Hg0.375Cd0.625S/In0.25Al0.3125Ga0.4375As on In0.375Al0.625As(001) was studied in ML-HSE06 + SOC (remark: this method failed a lab check), where its CBM of In0.25Al0.3125Ga0.4375As relative to Hg0.375Cd0.625S equals 0.8 eV.
Within ML-HSE06 + SOC, AlSb/InAs0.5Sb0.5 on InAs0.625P0.375(110) (remark: this method failed a lab check) is found to have a CBM of InAs0.5Sb0.5 relative to AlSb of -0.8 eV.
Within ML-HSE06 + SOC, In0.8125Ga0.1875As0.5625P0.4375/In0.25Al0.75As on InP(110) (remark: this method failed a lab check) is found to have a CBM of In0.25Al0.75As relative to In0.8125Ga0.1875As0.5625P0.4375 of 0.7 eV.
the Ga0.75In0.25Sb/GaP0.75As0.25 heterojunction, strained to InAs0.625Sb0.375 (001) was studied in ML-HSE06 + SOC (remark: this method failed a lab check), where its CBM of GaAs0.25P0.75 relative to In0.25Ga0.75Sb equals -0.5 eV.
the Al0.625In0.375P/Ga0.625Al0.375As heterojunction, strained to In0.625Al0.375P (001) was studied in ML-HSE06 + SOC (remark: this method failed a lab check), where its CBM of Al0.375Ga0.625As relative to In0.375Al0.625P equals 0.2 eV.
Within ML-HSE06 + SOC, the In0.3125Al0.6875As0.375Sb0.625/InP0.6875As0.3125 heterojunction, strained to InP (001) (remark: this method failed a lab check) is found to have a CBM of InAs0.3125P0.6875 relative to In0.3125Al0.6875As0.375Sb0.625 of -0.8 eV.
Within ML-HSE06 + SOC, the Ge/Al0.875Ga0.125As0.875P0.125 heterojunction, strained to GaP (110) (remark: this method failed a lab check) is found to have a CBM of Al0.875Ga0.125As0.875P0.125 relative to Ge of -0.2 eV.
Within ML-HSE06 + SOC, the ZnTe/InP heterojunction, strained to InP (110) (remark: this method failed a lab check) is found to have a CBM of InP relative to ZnTe of -1.1 eV.